amorphous Si71Mg29 oxide by ML-r²SCAN+rVV10 (remark: a learned potential made the glass) -> ρ 2.49 g cm⁻³